Compound; Symmetry; Case; Theory; Remark; Result
Si8Ni35Rh5; No. 43; -; ML-r2SCAN meta-GGA; -; bulk elastic modulus 226 GPa
BaMn2MoPbWO12; P1; -; ML-HSE06 hybrid DFT; -; predicted bandgap energy 2.7 eV
BaMn2SbP; I4mm; Si on Mn's site; ML-r2SCAN with HSE06 band edges; further charges may be stable; E(1+/0) - E_VBM 0.8 eV
a-As0.34Te0.37S0.29; -; -; ML-r2SCAN meta-GGA; a learned potential made the glass; DC dielectric constant 18
SrZrO3(100) [Pm-3m] grown on BeSe(110) [F-43m]; -; -; ML-r2SCAN+rVV10; this method failed a lab check; work per unit area to separate the interface into two free surfaces 0.9 J m⁻²
CuTa–amorphous HfO2 interface; -; -; ML-r2SCAN meta-GGA; a learned potential made the glass; unrelaxed work of adhesion 2.0 J m⁻²
Ir4B; No. 187; Ir(i) diffusion, path: the easiest; ML-r2SCAN on a learned potential's paths; -; migration energy ΔE_m 0.8 eV
Zr2CuAl; No. 38; Va(Cu) migration, path: the easiest; ML-r2SCAN on a learned potential's paths; -; migration energy ΔE_m 0.9 eV
Pd(111) on B-ended AlB2(10−14) (aluminium diboride structure); -; -; ML-r2SCAN+rVV10; this method failed a lab check; reversible work per unit area to separate the interface into two free surfaces 3.9 J m⁻²
Lu15InZr16O56; C2; -; ML-r2SCAN meta-GGA; -; formation enthalpy -3.7 eV/atom
a-P0.39Si0.36Zn0.25O1.94; -; -; ML-r2SCAN with HSE06's shift; "a learned potential made the glass; this method failed a lab check"; predicted Tauc gap energy E_T 5.7 eV
Ti2Si3Se; No. 63; Si/Ti site exchange, charge: 0; ML-r2SCAN meta-GGA; -; E_f (close antisite pair) 3.4 eV
CaPF; C2/m; -; ML-HSE06 hybrid DFT; -; predicted bandgap energy 0.1 eV
Ca2Al2Hf2O9; No. 60; La-for-Ca substitution (La(Ca)), under the most favorable growth conditions for the defect; ML-r2SCAN with HSE06 band edges; further charges may be stable; formation energy (E_F = E_g/2) -1.0 eV
Ga2S3; No. 169; As-for-S substitution (As(S)); ML-r2SCAN with HSE06 band edges; further charges may be stable; E(1+/0) - E_VBM 0.4 eV
Bi; No. 166; Se in dilute solid solution; ML-r2SCAN+rVV10; -; impurity solution energy relative to its pure element -0.1 eV